Surrogate-model predictions

Within ML-r2SCAN+rVV10, LuMg(110) (Pm-3m) deposited on CaNb2O6(010) (Pbcn) (remark: this method failed a lab check: work of separation) is found to have a work of separation of 2.2 J/m2. P6/mmm TaB2(10-12) on I-42d MgSiAs2(101) was studied in ML-r2SCAN+rVV10 (remark: this method failed a lab check: work of separation), where its work of separation equals 2.5 J/m2. Within ML-r2SCAN+rVV10, Fm-3m La(110) on P-6m2 MoP(10-10) is found to have a work of separation of 3.3 J/m2. Within ML-r2SCAN+rVV10, Pd3Sn(111) (Pm-3m) deposited on MoO2(010) (P2_1/c) is found to have a work of separation of 1.2 J/m2. Nb3Sn(100) (Pm-3n) deposited on SrMoO4(001) (I4_1/a) was studied in ML-r2SCAN+rVV10 (remark: this method failed a lab check: work of separation), where its work of separation equals 1.7 J/m2. I4/mmm SrGa4(103) on C2/m TaSb2(20-1) was studied in ML-r2SCAN+rVV10, where its work of separation equals 1.3 J/m2. CoB(110) (Pnma) deposited on Ti2O(10-10) (P-3m1) was studied in ML-r2SCAN+rVV10, where its work of separation equals 5.5 J/m2. Within ML-r2SCAN+rVV10, ScGe(010) (Cmcm) deposited on ZrTe3(001) (P2_1/m) is found to have a work of separation of 1.3 J/m2. MgMoN2(0001) (P6_3/mmc) deposited on Li2O(111) (Fm-3m) was studied in ML-r2SCAN+rVV10, where its work of separation equals 2.8 J/m2. Sr3V2O8(01-12) (R-3m) deposited on SrTiO3(100) (Pm-3m) was studied in ML-r2SCAN+rVV10, where its work of separation equals 1.3 J/m2. Within ML-r2SCAN+rVV10, Pm-3m BaNbO3(100) on Fm-3m Ag(110) is found to have a work of separation of 1.3 J/m2. Cd(10-10) (P6_3/mmc) deposited on Sr2B2O5(101) (P2_1/c) was studied in ML-r2SCAN+rVV10 (remark: this method failed a lab check: work of separation), where its work of separation equals 0.6 J/m2. Within ML-r2SCAN+rVV10, LaAlO3(10-14) (R-3c) deposited on YFeO3(100) (Pnma) is found to have a work of separation of 3.8 J/m2. Within ML-r2SCAN+rVV10, P63/mmc WS2(0001) on R-3m Ba3V2O8(01-12) is found to have a work of separation of 0.3 J/m2. Pb(110) (Fm-3m) deposited on Be(0001) (P6_3/mmc) was studied in ML-r2SCAN+rVV10, where its work of separation equals 1.3 J/m2. Within ML-r2SCAN+rVV10, P21/m Nb2Se3(10-1) on P63/mmc InSe(0001) (remark: this method failed a lab check: work of separation) is found to have a work of separation of 0.3 J/m2. NiAl(110) on top of Zr-terminated Zr2SnC(0001) was studied in ML-r2SCAN+rVV10 (remark: this method has passed no lab check, and failed one on pairs that react), where its work of separation equals 3.9 J/m2. Within ML-r2SCAN+rVV10, TiC(100) (Fm-3m) deposited on LaPb3(110) (Pm-3m) is found to have a work of separation of 1.3 J/m2. Pt(100) (Fm-3m) deposited on Ni(100) (Fm-3m) was studied in ML-r2SCAN+rVV10, where its work of separation equals 4.9 J/m2. Within ML-r2SCAN+rVV10, Hf5Ge3(10-10) (P6_3/mcm) deposited on Ge(100) (Fd-3m) (remark: this method failed a lab check: work of separation) is found to have a work of separation of 2.6 J/m2. Within ML-r2SCAN+rVV10, TiO2(110) (P4_2/mnm) deposited on ScPdSb(110) (F-43m) is found to have a work of separation of 1.8 J/m2. C(0001) (P6_3/mmc) deposited on Sb(0001) (R-3m) was studied in ML-r2SCAN+rVV10, where its work of separation equals 0.3 J/m2. Gd2BiO2(103) (I4/mmm) deposited on Ca4As2O(001) (I4/mmm) was studied in ML-r2SCAN+rVV10 (remark: this method failed a lab check: work of separation), where its work of separation equals 0.8 J/m2. Within ML-r2SCAN+rVV10, Ir2Si(001) (Pnma) deposited on Ge(111) (Fd-3m) (remark: this method failed a lab check: work of separation) is found to have a work of separation of 2.7 J/m2. Within ML-r2SCAN+rVV10, ThN(111) (Fm-3m) deposited on CoAl(110) (Pm-3m) is found to have a work of separation of 3.5 J/m2. Within ML-r2SCAN+rVV10, NiGe(101) (Pnma) deposited on NdBO3(101) (Pnma) (remark: this method failed a lab check: work of separation) is found to have a work of separation of 0.8 J/m2. Within ML-r2SCAN+rVV10, RuAl2(001) (Fddd) deposited on Ba2NF(10-14) (R-3m) is found to have a work of separation of 1.3 J/m2. Within ML-r2SCAN+rVV10, Mo(111) (Im-3m) deposited on CaCd2P2(10-11) (P-3m1) (remark: this method failed a lab check: work of separation) is found to have a work of separation of 2.6 J/m2. Within ML-r2SCAN+rVV10, Fe(110) (Im-3m) deposited on Bi2Al4O9(010) (Pbam) (remark: this method failed a lab check: work of separation) is found to have a work of separation of 0.5 J/m2. Within ML-r2SCAN+rVV10, NiAl(110) on top of Zr-terminated CaZrO3(010) (remark: this method failed a lab check: a work of adhesion's change between two substrates) is found to have a work of separation of 1.3 J/m2. Within ML-r2SCAN+rVV10, I41/amd YSi2(101) on Fm-3m HoS(100) is found to have a work of separation of 1.4 J/m2. Within ML-r2SCAN+rVV10, Pm-3m ZrRu(110) on P21/m HfS3(001) (remark: this method failed a lab check: work of separation) is found to have a work of separation of 2.1 J/m2.